Machine-learning estimates, not calculations

Formula	Method	Remark	Result
dizirconium silicide (001)/platinum digermanide (110) interface	estimated r2SCAN+rVV10	-	work per unit area to separate the interface into two free surfaces 3.2 J m⁻²
Ti₆O(10-10)/LiTa₃O₈(010) interface	estimated r2SCAN+rVV10	this method failed a lab check: work of separation	work per unit area to separate the interface into two free surfaces 3.09 J m⁻²
YCu₅(0001)/Ag₃Sn(001) interface	estimated r2SCAN+rVV10	-	work per unit area to separate the interface into two free surfaces 2.56 J m⁻²
gold(100)/KErS₂(10-14) interface	estimated r2SCAN+rVV10	this method failed a lab check: work of separation	work per unit area to separate the interface into two free surfaces 0.99 J m⁻²
cadmium chloride (0001)/hexagonal zinc sulfide (0001)A interface	estimated r2SCAN+rVV10	-	work per unit area to separate the interface into two free surfaces 0.16 J m⁻²
R-3m SrCN2(01-12) on I4/mmm Bi2O2Se(103)	estimated r2SCAN+rVV10	-	work per unit area to separate the interface into two free surfaces 0.69 J m⁻²
P4/mmm NbIr(100) on P63/mmc InGaO3(11-20)	estimated r2SCAN+rVV10	this method failed a lab check: work of separation	work per unit area to separate the interface into two free surfaces 2.87 J m⁻²
gallium(010) deposited on calcium fluoride (111) (fluorite type)	estimated r2SCAN+rVV10	this method failed a lab check: a work of adhesion's change between two substrates	reversible work per unit area to separate the interface into two free surfaces 0.31 J m⁻²
ditungsten carbide (101)/Ba₂ZnN₂(101) interface	estimated r2SCAN+rVV10	this method failed a lab check: work of separation	work per unit area to separate the interface into two free surfaces 2.52 J m⁻²
NdMg₂(111)/dysprosium(0001) interface	estimated r2SCAN+rVV10	-	work per unit area to separate the interface into two free surfaces 2.12 J m⁻²
platinum monogermanide (001)/LuRh₂(100) interface	estimated r2SCAN+rVV10	-	work per unit area to separate the interface into two free surfaces 3.2 J m⁻²
magnesium silicon arsenide (001)/gallium antimonide (110) interface	estimated r2SCAN+rVV10	-	work per unit area to separate the interface into two free surfaces 0.73 J m⁻²
NdCd(110)/trigonal silica(10-10) interface	estimated r2SCAN+rVV10	this method failed a lab check: work of separation	work per unit area to separate the interface into two free surfaces 2.82 J m⁻²
LaZn₅(10-10)/CZTS(100) interface	estimated r2SCAN+rVV10	this method failed a lab check: work of separation	work per unit area to separate the interface into two free surfaces 2.03 J m⁻²
ThNi₂(0001)/diniobium carbide (011) interface	estimated r2SCAN+rVV10	-	work per unit area to separate the interface into two free surfaces 3.98 J m⁻²
AuZn(100)/molybdenum diboride (10-14) interface	estimated r2SCAN+rVV10	-	work per unit area to separate the interface into two free surfaces 3.04 J m⁻²
CuPd(110) on Nb2C(01−11) (anti-CdI2 structure)	estimated r2SCAN+rVV10	this method has passed no lab check, and failed one on pairs that react	reversible work per unit area to separate the interface into two free surfaces 3.6 J m⁻²
P63/mcm Y5Ge3(10-10) on Cmcm NbB(010)	estimated r2SCAN+rVV10	-	work per unit area to separate the interface into two free surfaces 3.28 J m⁻²
RbHoSe₂(10-14)/bismuth niobate (010) interface	estimated r2SCAN+rVV10	-	work per unit area to separate the interface into two free surfaces 0.53 J m⁻²
R-3m PtTe(0001) on P63/mmc Sc2O2S(0001)	estimated r2SCAN+rVV10	this method failed a lab check: work of separation	work per unit area to separate the interface into two free surfaces 0.31 J m⁻²
bcc tungsten(111)/sodium fluoride (100) interface	estimated r2SCAN+rVV10	this method failed a lab check: work of separation	work per unit area to separate the interface into two free surfaces 0.55 J m⁻²
iridium(001) deposited on rhenium diboride (11−20) (rhenium diboride type)	estimated r2SCAN+rVV10	this method has passed no lab check, and failed one on pairs that react	reversible work per unit area to separate the interface into two free surfaces 5.8 J m⁻²
P4/mmm MnPt(101) on Cmcm BaPd(010)	estimated r2SCAN+rVV10	-	work per unit area to separate the interface into two free surfaces 1.57 J m⁻²
Pm-3n Mo3Ga(100) on Fm-3m TaN(100)	estimated r2SCAN+rVV10	-	work per unit area to separate the interface into two free surfaces 3.35 J m⁻²